Estimates for ideal, clean interfaces

Task: estimate the ML-estimated r²SCAN+rVV10 result for Mg(0001) on MoN(10−11) (δ-MoN structure) (remark: this method has passed no lab check, and failed one on pairs that react).
Answer: work of separation 2.4 J/m²

Q: What does ML-estimated r²SCAN+rVV10 give for Fm-3m NaCl(100) on R3m MoS2(0001)?
A: The work of separation is 0.2 J/m².

Task: estimate the ML-estimated r²SCAN+rVV10 result for Pm-3n Mo3Ge(100) on Fm-3m ScS(100).
Answer: work of separation 2 J/m²

Q: What does ML-estimated r²SCAN+rVV10 give for B3 AlSb(110) on top of cubic ZnSe2(100)?
A: The work of separation is 0.6 J/m².

Task: estimate the ML-estimated r²SCAN+rVV10 result for Mg(0001) on AlPO4(10−12) (berlinite structure) (remark: this method failed a lab check: a work of adhesion's change between two substrates).
Answer: work of separation 0.7 J/m²

Q: What does ML-estimated r²SCAN+rVV10 give for tetragonal Y2BiO2(001) on top of tetragonal ZnGeP2(110) (remark: this method failed a lab check: work of separation)?
A: The work of separation is 2.4 J/m².

Task: estimate the ML-estimated r²SCAN+rVV10 result for CsCl-type YAg(111) on top of body-centered cubic Mo(110).
Answer: work of separation 2.9 J/m²

Q: What does ML-estimated r²SCAN+rVV10 give for trigonal HfS2(0001) on top of cubic SrSe(100)?
A: The work of separation is 0.3 J/m².